YGa6/AlGaN2(000-1)
functional: ML-r2SCAN meta-GGA
interface energy per unit area: 1.10 J/m2

Cu2Sb/6H-SiC(0001)
functional: ML-r2SCAN meta-GGA
interface energy per unit area: 1.65 J/m2

RhIn/InGaP2(001)
functional: ML-r2SCAN meta-GGA
interface energy per unit area: 0.69 J/m2

MoPt2Si3 on ZnSe(110)
functional: ML-r2SCAN meta-GGA
interface energy per unit area: 1.17 J/m2

Pt3Sn/F-terminated diamond(100)
functional: ML-r2SCAN meta-GGA
interface energy per unit area: -2.93 J/m2

Lu5Si3/AlGaN2(10-10)
functional: ML-r2SCAN meta-GGA
interface energy per unit area: -0.07 J/m2

YGa2/c-BN(110)
functional: ML-r2SCAN meta-GGA
interface energy per unit area: 3.10 J/m2

CoGa/InGaAs2(110)
functional: ML-r2SCAN meta-GGA
interface energy per unit area: 0.90 J/m2

Ti3SiC2/BeTe(110)
functional: ML-r2SCAN meta-GGA
interface energy per unit area: -0.63 J/m2

LaH2/BP(110)
functional: ML-r2SCAN meta-GGA
interface energy per unit area: 0.38 J/m2

NbRh/InAs(100)
functional: ML-r2SCAN meta-GGA
interface energy per unit area: 0.55 J/m2

Ti3Ir on Si(110), with segregated Ag
functional: ML-r2SCAN meta-GGA
interface energy per unit area: 0.19 J/m2